In place of calculations or measurements, all entries below give a machine-learned model's estimate of what the named method would yield. Some random noise has been added.

Next is interstitial Cl at the boundary between Si(111) and a film of YS (relaxed from COD 1539528) (remark: an idealized interface), where ML-DFT (r2SCAN) puts the dopant segregation energy at -3.8 eV.
If you need the pairing energy (energy released on pairing) for neutral pair from neutral constituents for the (V(Ca) + P(F)) complex in fluorite calcium difluoride, ML-hybrid DFT (HSE06) gives about 6.95 eV.
What does ML-hybrid DFT (HSE06) give for the binding energy (neutral defects, > 0 is attractive) of the Ag_Ge–Si_Ge complex in diamond-cubic Ge (Fd3̄m)? 0.1 eV.
We consider the complex formed by substitutional Sb on the O site and Zn in an interstitial position (Sb_{O}–Znᵢ) in cubic In₂O₃, for which the ML-hybrid DFT (HSE06) pairing energy (neutral pair from neutral constituents, energy released on pairing) is 0.9 eV.
Density functional theory with ML-hybrid DFT (HSE06) puts the trapping energy (energy released when the neutral cluster binds one more neutral interstitial) for diamond-cubic Ge (Fd-3m) containing a single Li interstitial attached to a complex of one vacancy and three P on adjoining lattice sites at 2.8 eV.
Using ML-hybrid DFT (HSE06), we find that the full dissociation energy (cost of separating the cluster into a vacancy and individual dopants, all neutral) for a vacancy whose nearest neighbours include three Mg and one Be in diamond cubic silicon is 5.84 eV.
With ML-hybrid DFT (HSE06), the binding energy (positive if they attract) (between neutral defects) for the Alᵢ-Taᵢ associate in cubic AsB is 1.15 eV.
